The numbers that follow are not calculations or measurements: all are machine-learned estimates of what the specified method would give. Some random noise has been added.

Modelling La replacing Ti adjacent to Ru replacing Ti (La_Ti–Ru_Ti) in anatase TiO2 (No. 141) with ML-estimated HSE06, one finds that the E_b for neutral defects (positive means attraction) is 0.91 eV.
For the best-site segregation energy of sulfur substituting for Si at the interface that Si(111) forms with Zr₅Ge₃ (remark: an idealized interface), ML-estimated r2SCAN yields -2.3 eV.
According to ML-estimated HSE06, the pair binding energy (energy released on pairing) for neutral defects for the platinum-copper pair ($\mathrm{Pt_{i}}$–$\mathrm{Cu_{Ge}}$) in zinc-blende SiGe (F-43m, an ordered alloy) equals 1.6 eV.
The ML-estimated r2SCAN value of the relaxed adhesion energy (work per area to split the interface, minimized over which surface keeps the impurity) for the Ag(111)/Ca-terminated CaSnO₃(010) boundary decorated with fluorine at 3/4 monolayer coverage (remark: not checked against measurements) is 1.0 J/m².
According to ML-estimated r2SCAN, the dopant segregation energy (best interface site relative to the semiconductor interior, negative if the interface is preferred) for substitutional zinc on the Si site at an interface site in the TaNi₂Ga (relaxed from COD 1522471)/Si(110) stack (remark: an idealized interface) equals -1.9 eV.
For the Bi(Sc)–Cu(i) pair in C-type Sc2O3, we find the ML-estimated HSE06 binding energy (positive means attraction) for neutral pair from neutral constituents to be 0.9 eV.
